Machine-learning estimates, not calculations

| Compound | Functional | Remark | Interfacial work of separation [J m-2] |
|---|---|---|---|
| Pm-3n Mo3Ge(111) on P-3m1 HfS2(0001) | ML-predicted r²SCAN+rVV10 | this method failed a lab check: work of separation | 1.68 |
| BiOCl (001) with a Co₂Al₉ (001) overlayer | ML-predicted r²SCAN+rVV10 | this method failed a lab check: work of separation | 0.47 |
| TiAl (101) coating on SrMoO₄ (001) (scheelite type) | ML-predicted r²SCAN+rVV10 | this method failed a lab check: a work of adhesion's change between two substrates | 1.39 |
| Pnma PtSi(011) on P-6m2 MoP(10-11) | ML-predicted r²SCAN+rVV10 | - | 2.78 |
| Ag(111) on TaSi2(0001) (C40 structure) | ML-predicted r²SCAN+rVV10 | this method has passed no lab check, and failed one on pairs that react | 2.3 |
| PbTe (110) with a MgF₂ (110) overlayer | ML-predicted r²SCAN+rVV10 | - | 0.53 |
| RuS₂ (100) with a NiAs (10-11) overlayer | ML-predicted r²SCAN+rVV10 | this method failed a lab check: work of separation | 1.52 |
| P-31c Ti3O(0001) on C2/c Pd5B2(201) | ML-predicted r²SCAN+rVV10 | - | 4.78 |
| TiB (001) with a Na (111) overlayer | ML-predicted r²SCAN+rVV10 | - | 1.43 |
| W₅Si₃ (110) with a Hf₅Al₃N (10-10) overlayer | ML-predicted r²SCAN+rVV10 | - | 3.81 |
| SiC₂N₄ (111) with a SmRh (111) overlayer | ML-predicted r²SCAN+rVV10 | this method failed a lab check: work of separation | 1.9 |
| Nb₃Te (111) with a FeRh (111) overlayer | ML-predicted r²SCAN+rVV10 | - | 4.39 |
| Ca(111) on TiSi2(010) (C54 structure) | ML-predicted r²SCAN+rVV10 | this method has passed no lab check, and failed one on pairs that react | 2.03 |
| Fd-3m LaRu2(111) on P4/mmm MnPt(110) | ML-predicted r²SCAN+rVV10 | - | 3 |
| Sc₂Si₂O₇ (110) with a W₂B (101) overlayer | ML-predicted r²SCAN+rVV10 | this method failed a lab check: work of separation | 1.46 |
| Fe₂B (001) with an AlB₂ (0001) overlayer | ML-predicted r²SCAN+rVV10 | - | 4.46 |
| BeO (10-10) with a Ta₂N (11-2-1) overlayer | ML-predicted r²SCAN+rVV10 | this method failed a lab check: work of separation | 1.61 |
| ScAl₃C₃ (0001) with an Ag₂SeO₄ (001) overlayer | ML-predicted r²SCAN+rVV10 | - | 2.52 |
| SrCl₂ (111) with a MgCl₂ (0001) overlayer | ML-predicted r²SCAN+rVV10 | - | 0.17 |
| CuAlTe₂ (001) with a CaAl₄O₇ (100) overlayer | ML-predicted r²SCAN+rVV10 | - | 0.46 |
| IrF₃ (10-14) with a V₃Si (100) overlayer | ML-predicted r²SCAN+rVV10 | this method failed a lab check: work of separation | 4.7 |
| F-43m InP(110) on I-42m Cu2CdSiTe4(001) | ML-predicted r²SCAN+rVV10 | - | 0.56 |
| InSe (0001) (P6₃/mmc) with a MgO₂H₂ (0001) overlayer | ML-predicted r²SCAN+rVV10 | - | 0.21 |
| Fm-3m ZrO2(111) on Fm-3m Li2O(111) | ML-predicted r²SCAN+rVV10 | - | 0.44 |
| Cd (0001) with a PdGe (011) overlayer | ML-predicted r²SCAN+rVV10 | - | 1.44 |
| P63/mmc Cd(10-11) on P63/mmc NiSb(10-11) | ML-predicted r²SCAN+rVV10 | - | 1.96 |
| MgTe₂ (110) with a Co₂FeAl (110) overlayer | ML-predicted r²SCAN+rVV10 | this method failed a lab check: work of separation | 1.99 |
| Sr (0001) with a TiGa₃ (112) overlayer | ML-predicted r²SCAN+rVV10 | - | 1.69 |
| FePt (001) with a LaTe (100) overlayer | ML-predicted r²SCAN+rVV10 | - | 2.03 |
| HfS₂ (0001) with a Ta₄AlC₃ (0001) overlayer | ML-predicted r²SCAN+rVV10 | this method failed a lab check: work of separation | 1.72 |
| CaGa₂As₂ (10-14) with a Ru₅Si₃ (100) overlayer | ML-predicted r²SCAN+rVV10 | this method failed a lab check: work of separation | 2.52 |
| LuS (100) with a Ti₈C₅ (01-12) overlayer | ML-predicted r²SCAN+rVV10 | - | 1.55 |